* amorphous Hf90Ge10 oxynitride with 50% N: ML-r2SCAN with HSE06's shift (remark: a learned potential made the glass; this method failed a lab check) estimated Tauc bandgap E$_{g}$ 3.24 eV
* Ba$_{2}$PdTe$_{2}$ (Immm): ML-r2SCAN+rVV10 valence-band hole effective mass 0.49 m₀
* YbAl2GeTe5 (R3m): ML-DFT (r2SCAN) compression modulus 24.6 GPa
* Sr$_{4}$HgS$_{5}$ (R3m): ML-DFT (r2SCAN) ε$_{s}$ 11.8
* cubic PbS(100) grown on monoclinic Cu$_{2}$SiS$_{3}$(010): ML-r2SCAN+rVV10 (remark: this method failed a lab check) separation work 0.52 J/m2
* ScMoSi$_{62}$ (R3m): ML-DFT (r2SCAN) estimated energy band gap 0.09 eV
* BaSrAsF (P-1), (001) surface: ML-DFT (r2SCAN) γ$_{surf}$ 0.45 J/m2
* Cs$_{3}$Li$_{6}$TaCr$_{4}$O$_{16}$ (Pc): ML-r2SCAN+U valence-band hole effective mass 20.3 m₀